ML estimates for real and hypothetical materials

At the ML-r²SCAN+U level, RbV(SO$_4$)$_2$ in R$\bar{3}$ shows a hole effective mass of 8.0 mₑ. At the ML-r²SCAN+rVV10 level, the LaYO$_3$(110) (Pnma)/BaO(100) (Fm$\bar{3}$m) interface (remark: this method failed a lab check) shows a work per unit area to separate the interface into two free surfaces of 0.96 J/m². At the ML-DFT-r2SCAN level, Sc$_6$Nb$_{12}$InGa$_9$Co$_2$ in Amm2 shows a formation energy of -0.37 eV per atom. According to ML-r²SCAN with HSE06 band edges, a S$_{\mathrm{P}}$ center in Sr$_3$In$_2$P$_4$ in Pnnm (remark: further charges may be stable) has an E(+/0) - E$_{VBM}$ of 1.31 eV. At the ML-HSE06+SOC level, the In$_x$Ga$_{1-x}$As (x = 0.5)/In$_{0.1875}$Ga$_{0.8125}$As$_{0.25}$P$_{0.75}$ interface grown on GaAs(001) (remark: this method failed a lab check) shows a CBO (In$_{0.1875}$Ga$_{0.8125}$As$_{0.25}$P$_{0.75}$ relative to In$_{0.5}$Ga$_{0.5}$As) of 0.58 eV. At the ML-DFT-r2SCAN level, a V$_3$Si contact on GaN(0001) shows an interfacial energy per unit area (γ$_{int}$) of 1.02 J/m². At the ML-r²SCAN+rVV10 level, Zr$_{31}$B$_{5.9}$O$_{47.3}$N$_{15.8}$ glass (remark: a learned potential made the glass) shows an E$_{form}$ of -2.97 eV per atom. According to ML-r²SCAN+rVV10, the (001) surface of Nd2CoNiSi2 in P-4m2 has a workfunction of 2.48 eV. According to ML-DFT-r2SCAN, a V$_{\mathrm{Cr}}^{0}$ center in Cu$_7$NiCr$_8$O$_{32}$ in P$\bar{1}$ (under chromium-rich conditions) has an energy of formation of 9.18 eV. At the ML-DFT-r2SCAN level, a dilute Sb solute in Pt shows a solution enthalpy referenced to the pure solute element of -0.57 eV. According to ML-DFT-r2SCAN, the (10-11) surface of HfZrS2N4 in P63/mmc has an E$_{surf}$ of 0.98 J/m². According to ML-DFT-r2SCAN, Mg$_8$InGa$_3$Rh$_4$ in P2$_1$/m has a Drude plasma frequency of 4.12 eV.